Estimated by a model fitted to DFT

Compound & Space group & Case & Theory & Remark & Result \\
\hline
HfO2 & Pca21 & C on O's site next to interstitial Co & ML-HSE06 & shallow levels aren't counted & (+/0) charge transition level above the VBM 3.05 eV \\
zinc-blende InP & F-43m & As on In's site next to a vacancy of In & ML-estimated HSE06 & shallow levels aren't counted & (+/0) charge transition level above the VBM 0.26 eV \\
w-AlN & - & Mn-C pair (Mn_Al–C_i) & surrogate HSE06 & shallow levels aren't counted & (2+/+) charge transition level above the VBM 1.16 eV \\
hexagonal GaN & - & Fe-Mn pair (Fe_Ga–Mn_Ga) & ML-HSE06 & shallow levels aren't counted & (2+/+) charge transition level above the VBM 0.22 eV \\